Machine-learning estimates, not calculations

- GaN, tungsten substituting for gallium next to zinc substituting for gallium: ML-predicted hybrid DFT (HSE06) (remark: shallow levels aren't counted) (2+/+) thermodynamic transition level above the valence band edge 1.66 eV
- alpha-quartz SiO2, boron substituting for silicon next to potassium substituting for silicon: estimated hybrid DFT (HSE06) (remark: shallow levels aren't counted) (2+/+) thermodynamic transition level above the valence band edge 0.21 eV
- AlN, iron substituting for aluminum next to gallium substituting for aluminum: ML-hybrid DFT (HSE06) (remark: shallow levels aren't counted) (+/0) thermodynamic transition level above the valence band edge 0.44 eV
- beta-Si3N4, boron substituting for silicon next to yttrium substituting for silicon: ML-predicted hybrid DFT (HSE06) (remark: shallow levels aren't counted) (0/−) thermodynamic transition level above the valence band edge 1.12 eV
- molybdenite (MoS2) (P6_3/mmc, no. 194), tin substituting for molybdenum next to hydrogen at an interstitial site: surrogate hybrid DFT (HSE06) (remark: shallow levels aren't counted) (0/−) thermodynamic transition level above the valence band edge 0.06 eV
- hexagonal La2O3 (P-3m1), C on La's site next to Mn on La's site: surrogate hybrid DFT (HSE06) (remark: shallow levels aren't counted) (3+/2+) thermodynamic transition level above the valence band edge 0.82 eV
- diamond cubic Si (Fd-3m), interstitial Cl next to interstitial Mn: ML-predicted hybrid DFT (HSE06) (remark: shallow levels aren't counted) (2+/+) thermodynamic transition level above the valence band edge 0.51 eV
- bixbyite Y2O3, aluminum substituting for yttrium next to tin substituting for yttrium: ML-predicted hybrid DFT (HSE06) (remark: shallow levels aren't counted) (+/−) thermodynamic transition level above the valence band edge 3.96 eV
- baddeleyite (ZrO2), lithium substituting for zirconium next to an oxygen vacancy: ML-estimated hybrid DFT (HSE06) (remark: shallow levels aren't counted) (2−/3−) thermodynamic transition level above the valence band edge 5.11 eV
- monoclinic HfO2 (P2_1/c, no. 14), lutetium substituting for hafnium next to magnesium substituting for hafnium: surrogate hybrid DFT (HSE06) (remark: shallow levels aren't counted) (2+/+) thermodynamic transition level above the valence band edge 0.17 eV
- zinc-blende GaAs (F-43m), C on Ga's site next to P on Ga's site: ML-hybrid DFT (HSE06) (remark: shallow levels aren't counted) (0/−) thermodynamic transition level above the valence band edge 1.34 eV
- ordered Hf0.5Zr0.5O2 (Pc, no. 7), zinc substituting for hafnium next to interstitial zirconium, alloy in an ordered configuration: ML-predicted hybrid DFT (HSE06) (remark: shallow levels aren't counted) (2+/0) thermodynamic transition level above the valence band edge 3.99 eV